Estimated by a model fitted to DFT

Calculations on Fm-3m Pt(111) on Fm-3m ThN(100) with estimated r²SCAN+rVV10 yield a work of separation per unit area of 4.02 J/m².

Calculations on Pm-3m NbIr3(111) on I4122 CdAs2(110) with estimated r²SCAN+rVV10 (remark: this method failed a lab check: work of separation) yield a work of separation per unit area of 2.54 J/m².

With estimated r²SCAN+rVV10, we obtain for a BaNiF6(11-20) [R-3m]/Sr3SiO5(101) [P4/ncc] junction a work of separation per unit area of 1.29 J/m².

With estimated r²SCAN+rVV10, we obtain for a LaRhO3(100) [Pnma]/Mg2Ge(110) [Fm-3m] junction a work of separation per unit area of 2.49 J/m².

Calculations on a Mg(0001) [P6_3/mmc]/FePt(100) [P4/mmm] junction with estimated r²SCAN+rVV10 yield a work of separation per unit area of 3.29 J/m².

With estimated r²SCAN+rVV10, we obtain for Pt3Sn(111) on Si2N2O(010) (sinoite structure) (remark: this method failed its lab check) an interface separation energy of 2.03 J/m².

With estimated r²SCAN+rVV10, we obtain for a Cu(110) [Fm-3m]/Pd(111) [Fm-3m] junction a work of separation per unit area of 3.54 J/m².

With estimated r²SCAN+rVV10, we obtain for Na(110) on YVO4(110) (zircon structure) (remark: this method failed a lab check: a work of adhesion's change between two substrates) an interface separation energy of 0.7 J/m².

Calculations on Cmcm LaRh(010) on Fm-3m Rb2O(111) with estimated r²SCAN+rVV10 (remark: this method failed a lab check: work of separation) yield a work of separation per unit area of 0.67 J/m².

With estimated r²SCAN+rVV10, we obtain for a NaCl(100) [Fm-3m]/ZnGeP2(110) [I-42d] junction a work of separation per unit area of 0.28 J/m².

With estimated r²SCAN+rVV10, we obtain for an Y2GeO5(10-1) [C2/c]/PbTe(100) [Fm-3m] junction a work of separation per unit area of 0.77 J/m².

Calculations on the Ir(111)/Nb2O5(100) (B-type pentoxide structure) interface with estimated r²SCAN+rVV10 (remark: this method failed a lab check: a work of adhesion's change between two substrates) yield an interface separation energy of 1.26 J/m².

Calculations on a Co(0001) [P6_3/mmc]/K2Te(111) [Fm-3m] junction with estimated r²SCAN+rVV10 (remark: this method failed a lab check: work of separation) yield a work of separation per unit area of 0.65 J/m².

With estimated r²SCAN+rVV10, we obtain for a TiAl3(001) [I4/mmm]/ZnS(111)A [F-43m] junction (remark: this method failed a lab check: work of separation) a work of separation per unit area of 1.44 J/m².

With estimated r²SCAN+rVV10, we obtain for a ScPt(111) [Pm-3m]/FeP2(101) [Pnnm] junction (remark: this method failed a lab check: work of separation) a work of separation per unit area of 2.78 J/m².

With estimated r²SCAN+rVV10, we obtain for P63/mmc NiAs(10-11) on P-3m1 NiTe2(0001) a work of separation per unit area of 1.28 J/m².

Calculations on a Sc2C(0001) [P-3m1]/TiN(100) [Fm-3m] junction with estimated r²SCAN+rVV10 yield a work of separation per unit area of 2.48 J/m².

With estimated r²SCAN+rVV10, we obtain for a WC(11-20) [P-6m2]/Zr3GeO8(101) [I-42m] junction (remark: this method failed a lab check: work of separation) a work of separation per unit area of 2.43 J/m².

With estimated r²SCAN+rVV10, we obtain for P63/mmc TaS2(0001) on I-42d AgAlSe2(110) (remark: this method failed a lab check: work of separation) a work of separation per unit area of 0.26 J/m².

Calculations on a NiSb(10-11) [P6_3/mmc]/HfRu(110) [Pm-3m] junction with estimated r²SCAN+rVV10 yield a work of separation per unit area of 3.12 J/m².

With estimated r²SCAN+rVV10, we obtain for P63/mmc Os(0001) on I-42m V3S(101) a work of separation per unit area of 4.63 J/m².

With estimated r²SCAN+rVV10, we obtain for a ZnS(10-10) [P6_3mc] [4H polytype]/Rb2S3(110) [Cmc2_1] junction a work of separation per unit area of 0.4 J/m².

With estimated r²SCAN+rVV10, we obtain for a ZrTe3(001) [P2_1/m]/Li3TaO4(001) [C2/c] junction (remark: this method failed a lab check: work of separation) a work of separation per unit area of 0.32 J/m².

Calculations on a MgAl2O4(110) [Fd-3m]/GdScO3(100) [Pnma] junction with estimated r²SCAN+rVV10 yield a work of separation per unit area of 3.05 J/m².